Estimates for ideal, clean interfaces

| Compound | Method | Remark | Work of separation [J/m²] |
|---|---|---|---|
| hexagonal Tm(10$\bar{1}$1) deposited on hexagonal YCu$_5$(10$\bar{1}$0) | surrogate r2SCAN+rVV10 | - | 2.98 |
| Cmcm TiSi2(021) on R-3m YOF(01-12) | surrogate r2SCAN+rVV10 | this method failed a lab check: work of separation | 0.82 |